Surrogate-model predictions

ML-HSE06 hybrid DFT run on rutile GeO2, nearest-neighbor Na_Ge–S_O pair finished: E_bind (isolated defects minus complex) for Na_Ge⁻³ + S_O⁰ -> (Na_Ge-S_O)⁻³ = 0.45 eV
estimated HSE06 hybrid DFT run on 4H-SiC (P63mc), Ti on Si's site next to interstitial C finished: E_bind (isolated defects minus complex) for p-type limit, EF = Ev = 0.91 eV
surrogate HSE06 hybrid DFT run on cassiterite (SnO2), nearest-neighbor I_O–Y_Sn pair finished: E_bind (isolated defects minus complex) for I_O⁺² + Y_Sn⁰ -> (I_O-Y_Sn)⁺² = 1.67 eV
surrogate HSE06 hybrid DFT run on zinc-blende ZnSe (No. 216), nearest-neighbor Li_Zn–Zr_Zn pair finished: E_bind (isolated defects minus complex) for Li_Zn⁻¹ + Zr_Zn⁺¹ -> (Li_Zn-Zr_Zn)⁰ = 0.44 eV